Machine-learning estimates, not calculations

Formula  Functional  Remark  Result
hexagonal ZrB$_{2}$(11$\bar{2}$0)/orthorhombic Bi$_{2}$TeO$_{6}$(110) interface  ML-r2SCAN+rVV10  this method failed a lab check: work of separation  work of separation (WoS) 3.78 J/m^2
Pm-3n Cr3Si(110) on R-3m Y2C(10-14)  ML-r2SCAN+rVV10  -  work of separation (WoS) 3.75 J/m^2
W(110) on HfSi2(101) (C49 structure)  ML-r2SCAN+rVV10  this method has passed no lab check, and failed one on pairs that react  interfacial cleavage energy 3.95 J/m^2
Pb(001) on ZrO$_{2}$($\bar{1}$11) (baddeleyite structure)  ML-r2SCAN+rVV10  this method failed a lab check: a work of adhesion's change between two substrates  interfacial cleavage energy 0.45 J/m^2
hexagonal NbN(10$\bar{1}$2)/tetragonal XeF$_{2}$(101) interface  ML-r2SCAN+rVV10  this method failed a lab check: work of separation  work of separation (WoS) 4.6 J/m^2
CoAl(110) on LaAlO$_{3}$(10$\bar{1}$0) (rhombohedral perovskite type)  ML-r2SCAN+rVV10  this method failed a lab check: a work of adhesion's change between two substrates  interfacial cleavage energy 1.11 J/m^2
hexagonal MoP(10$\bar{1}$1)/rhombohedral MoB$_{2}$(10$\bar{1}$4) interface  ML-r2SCAN+rVV10  -  work of separation (WoS) 3.25 J/m^2
rhombohedral B$_{6}$As(0001)/cubic ZrO$_{2}$(111) interface  ML-r2SCAN+rVV10  -  work of separation (WoS) 2.4 J/m^2
I4/mmm In(101) on P63/mmc Hf(10-11)  ML-r2SCAN+rVV10  -  work of separation (WoS) 2.89 J/m^2
cubic Nb$_{3}$Te(100)/orthorhombic NiGe(001) interface  ML-r2SCAN+rVV10  -  work of separation (WoS) 3.44 J/m^2
P4/mmm CuAu(110) on Pm-3m NbRh3(100)  ML-r2SCAN+rVV10  -  work of separation (WoS) 3.77 J/m^2
Al$_{3}$Sc(111) on HfO$_{2}$(110) (polar orthorhombic hafnia structure)  ML-r2SCAN+rVV10  this method failed a lab check: a work of adhesion's change between two substrates  interfacial cleavage energy 1.5 J/m^2
orthorhombic PtGe$_{2}$(010)/cubic LaN(100) interface  ML-r2SCAN+rVV10  this method failed a lab check: work of separation  work of separation (WoS) 1.55 J/m^2
cubic LuRh$_{2}$(110)/tetragonal TiAl$_{3}$(001) interface  ML-r2SCAN+rVV10  -  work of separation (WoS) 4.36 J/m^2
cubic Co$_{2}$MnAl(111)/cubic Pt(110) interface  ML-r2SCAN+rVV10  -  work of separation (WoS) 5.57 J/m^2
cubic Pd$_{3}$Sn(111)/orthorhombic ScAlO$_{3}$(110) interface  ML-r2SCAN+rVV10  this method failed a lab check: work of separation  work of separation (WoS) 0.99 J/m^2
Ni(001) on SiO$_{2}$(001) (α-cristobalite structure)  ML-r2SCAN+rVV10  this method failed a lab check: a work of adhesion's change between two substrates  interfacial cleavage energy 2.14 J/m^2
K(110) on Ta-terminated TaN(0001) (ε-TaN structure)  ML-r2SCAN+rVV10  this method has passed no lab check, and failed one on pairs that react  interfacial cleavage energy 1.67 J/m^2
orthorhombic Cu$_{3}$Al(001)/orthorhombic GeAsSe(001) interface  ML-r2SCAN+rVV10  this method failed a lab check: work of separation  work of separation (WoS) 0.68 J/m^2
tetragonal Ga$_{2}$Te$_{5}$(100)/rhombohedral RbDyS$_{2}$(0001) interface  ML-r2SCAN+rVV10  -  work of separation (WoS) 0.32 J/m^2
cubic YIr$_{2}$(111)/tetragonal CuBSe$_{2}$(103) interface  ML-r2SCAN+rVV10  this method failed a lab check: work of separation  work of separation (WoS) 2.6 J/m^2
cubic BAs(110)/tetragonal MgTa$_{2}$O$_{6}$(101) interface  ML-r2SCAN+rVV10  -  work of separation (WoS) 1.08 J/m^2
cubic ZnRh$_{2}$O$_{4}$(110)/cubic SrCl$_{2}$(110) interface  ML-r2SCAN+rVV10  -  work of separation (WoS) 1.19 J/m^2
orthorhombic Ru$_{2}$Si(010)/cubic Rb$_{2}$S(110) interface  ML-r2SCAN+rVV10  this method failed a lab check: work of separation  work of separation (WoS) 1.21 J/m^2
Pm-3m BaMoO3(110) on R-3m NaTmS2(10-14)  ML-r2SCAN+rVV10  this method failed a lab check: work of separation  work of separation (WoS) 0.9 J/m^2
orthorhombic YScO$_{3}$(100)/cubic Li$_{2}$S(110) interface  ML-r2SCAN+rVV10  -  work of separation (WoS) 1.24 J/m^2
TiSi$_{2}$(111) [Fddd]/tetragonal Ti$_{2}$N(210) interface  ML-r2SCAN+rVV10  -  work of separation (WoS) 3.41 J/m^2
hexagonal HfB$_{2}$(10$\bar{1}$1)/tetragonal Ga$_{2}$Te$_{5}$(121) interface  ML-r2SCAN+rVV10  this method failed a lab check: work of separation  work of separation (WoS) 1.72 J/m^2
cubic V(100)/orthorhombic YGe(001) interface  ML-r2SCAN+rVV10  -  work of separation (WoS) 2.6 J/m^2
Fm-3m Cu(111) on R-3 BiI3(0001)  ML-r2SCAN+rVV10  this method failed a lab check: work of separation  work of separation (WoS) 0.57 J/m^2
cubic Co(111)/cubic Ca(100) interface  ML-r2SCAN+rVV10  -  work of separation (WoS) 2.55 J/m^2
Ir(111) on GeO2(100) (rutile structure)  ML-r2SCAN+rVV10  this method failed a lab check: a work of adhesion's change between two substrates  interfacial cleavage energy 1.01 J/m^2